Estimates for ideal, clean interfaces

estimated r2SCAN+rVV10 run on cubic YMg(111)/cubic TiW(111) [bcc (111)] stack finished: work of separation W_sep = 3.15 J/m2
estimated r2SCAN+rVV10 run on orthorhombic PdF4(110)/hexagonal Al5C3N(0001) stack finished: work of separation W_sep = 1.96 J/m2